Estimated by a model fitted to DFT

Task: estimate the ML-estimated r2SCAN+rVV10 result for P6₃/mmc Os(10-10)/I4₁/amd Mg₂NF(001) (remark: this method failed a lab check: work of separation).
Answer: work of separation 2.04 J m-2